Predictions of a model fitted to DFT for materials that may not exist.

When the ZnSnS3 (001) surface (space group Pnma, No. 62) (from the bulk band edges) is calculated with ML-hybrid DFT (HSE06), the ionization potential is 6.88 eV.
We ran an ML model of a dielectric-dependent hybrid with spin–orbit coupling on the β-AlInxGa1−xO3 (x = 0.25)/β-(AlxIn1−x)2O3 (x = 0.75) interface, (001) orientation, at the in-plane lattice constant of β-AlIn0.25Ga0.75O3 (remark: this method failed a lab check) and found that its electron barrier from the first layer into the second is 0.26 eV.
We ran ML-r2SCAN with HSE06 band edges on a NiSi/GaN(0001) Schottky contact (remark: this method failed a lab check) and found that its electron barrier is 0.89 eV.
We ran ML-DFT (r2SCAN) on Y3In7Fe4 (space group C2/m) and found that its plasma frequency is 2.32 eV.
We ran ML-DFT (r2SCAN) on Ni5I2O12 (space group P-4n2, No. 118) and found that its shear modulus is 64 GPa.
We ran ML-r2SCAN with HSE06 band edges on an Er5Ga3/BeTe(110) Schottky contact (remark: this method failed a lab check; 4f levels left out) and found that its electron barrier is 1.02 eV.
When Ag vacancy in AgGaSiTe4 (space group I-4) is calculated with ML-hybrid DFT (HSE06) (remark: further charges may be stable), the transition level above valence band (0/-1) is 0.03 eV.
When the In0.4375Al0.1875Ga0.375As/InxGa1−xSb (x = 0.1875) interface, (110) orientation, at the in-plane lattice constant of In0.3125Al0.6875As is calculated with ML-HSE06 with spin–orbit coupling (remark: this method failed a lab check), the electron barrier from the first layer into the second is 0.22 eV.
We ran ML-r2SCAN+rVV10 with HSE06 band edges on interstitial H in Mg2BrCl3 (space group R-3m) (remark: further charges may be stable) and found that its transition level above valence band (+1/0) is 3.60 eV.
We ran ML-DFT (r2SCAN) on ordered Zn0.75Mg0.25Te (space group I-42m, No. 121) (temperature: 300) and found that its mean lattice thermal conductivity with one isotope of each element at 300 K by the Boltzmann equation in r2SCAN is 13.4 W/(m K).
We ran ML-DFT (r2SCAN) on the zinc orthogermanate (110) surface (space group I-42d, No. 122) and found that its ionization potential is 7.64 eV.
When Ba2In2Te5 (space group Pbca, No. 61) is calculated with ML-DFT (r2SCAN), the estimated band gap is 1.42 eV.
When PuBF4 (space group Pnma, No. 62) is calculated with ML-DFT (r2SCAN), the bulk modulus is 56 GPa.
When strontium vacancy migration in SrGa4O7 (space group C2/c, No. 15) (ion charge: 2, path: the easiest) is calculated with ML-r2SCAN on a learned potential's paths, the migration barrier is 3.54 eV.
We ran ML-DFT (r2SCAN) on Hf0.43Co0.27Fe0.25P0.05 glass (remark: a learned potential made the glass) and found that its formation energy is -0.16 eV/atom.
We ran ML-DD-RSH-CAM on phosphorus at the sulfur position (PS) in niobium trisulphide (space group P-1, No. 2) (remark: further charges may be stable) and found that its transition level above valence band (0/-1) is 0.94 eV.
When the (20-21) surface of HgSe (space group P6422) (from the bulk band edges) is calculated with ML-r2SCAN+rVV10, the ionization potential is 5.72 eV.
We ran ML-r2SCAN+U on the Na2Sr(SO4)2 (11-1) surface (space group C2/c, No. 15) (from the bulk band edges) and found that its ionization potential is 6.74 eV.
When La10Ga3Ge9Bi6 (space group P4/mmm, No. 123) is calculated with ML-DFT (r2SCAN), the plasma frequency is 3.09 eV.
We ran ML-r2SCAN+rVV10 on the (111) surface of FeGa3O6 (space group Ia-3) and found that its surface energy is 1.32 J/m2.
We ran ML-r2SCAN+rVV10 on the In(001)/InI(010) interface (remark: this method failed a lab check) and found that its work of separation is 0.40 J/m².
When Tm2VCrNiGe (space group R3m, No. 160) is calculated with ML-DFT (r2SCAN), the shear modulus is 53 GPa.
We ran ML-HSE06 with spin–orbit coupling on the HgxZn1−xS (x = 0.5)/AlAs1−xSbx (x = 0.125) interface, (001) orientation, at the in-plane lattice constant of GaAs (remark: this method failed a lab check) and found that its electron barrier from the first layer into the second is 0.93 eV.
When a two-layer VS3 slab is calculated with ML-r2SCAN+rVV10 (remark: this method failed a lab check), the work of separation is 0.343 J/m².
We ran ML-r2SCAN+rVV10, quasi-harmonic to first order on NaNbO2 (space group P6_3/mmc, No. 194) and found that its mean linear thermal expansion at 300 K by r2SCAN is 8.9 10⁻⁶/K.
We ran ML-DFT (r2SCAN) on Al14CoCu6Rh2 (space group P31m, No. 157) and found that its resistivity at 300 K is 10.4 μΩ cm.
We ran ML-r2SCAN+rVV10 on the CeO2(111)/CdZnTe2(100) [zincblende (110)] interface, fit 3 (remark: this method failed a lab check) and found that its work of separation is 0.43 J/m².
We ran ML-r2SCAN+rVV10 on one silver and one zinc atom with their lattice sites swapped in AgZnBSe3 (space group Pc, No. 7) (charge: 0) and found that its energy to exchange two nearby atoms is 0.35 eV.
We ran ML-DFT (r2SCAN) on the (11-1) surface of OsP2 (space group C2/m) and found that its work function is 5.14 eV.
We ran ML-DFT (r2SCAN) on a Ti3Y/SiO2 stack (remark: a learned potential made the glass) and found that its unrelaxed work of separation is 3.26 J/m².
When 1L MoTe2/Ta(110) is calculated with ML-r2SCAN+rVV10, the unrelaxed work of separation is 1.57 J/m².
When Al5VZnPt12Rh (space group Cmmm, No. 65) is calculated with ML-DFT (r2SCAN), the plasma frequency is 2.92 eV.